# A fitted model's guesses for known or invented materials (not first-principles results)

With ML-r2SCAN+rVV10 and r2SCAN, we obtain for ordered GeTe0.5S0.5 (space group R3m) a highest longitudinal piezoelectric coefficient g of 283 mV m/N.
Calculations on Li2CdGeTe2Se2 (space group C2) with ML-r2SCAN+rVV10 and r2SCAN yield a highest longitudinal piezoelectric coefficient g of 54 mV m/N.
With ML-r²SCAN, we obtain for LiTlY4O8 (space group F-43m) a highest longitudinal piezoelectric coefficient g of 20 mV m/N.
Calculations on Mg7Al4NiSb4O24 (space group P1) with ML-r²SCAN yield a highest longitudinal piezoelectric coefficient g of 14 mV m/N.
Calculations on Ga5Sb3S3 (space group Pmm2) with ML-r2SCAN+rVV10 and r2SCAN yield a highest longitudinal piezoelectric coefficient g of 58 mV m/N.
Calculations on ordered In0.75Al0.25P (space group P-43m) with ML-r²SCAN yield a highest longitudinal piezoelectric coefficient g of 3 mV m/N.
Calculations on Cs3PdF7 (space group Cm) with ML-r²SCAN yield a highest longitudinal piezoelectric coefficient g of 88 mV m/N.
Calculations on NiAgO3 (space group P3_1) with ML-r2SCAN+U and HSE06 yield a highest longitudinal piezoelectric coefficient g of 19 mV m/N.